Compound & Symmetry & System & Method & Result \\
\hline
GdIn3O6 & C2, monoclinic & at a temperature of 300 K & ML-DFT-r2SCAN & median heat-carrier MFP 103 nm \\
La4InAu2Sb8 & I-42m, tetragonal & - & ML-r2SCAN+rVV10 & lightness (L*) 75.4 \\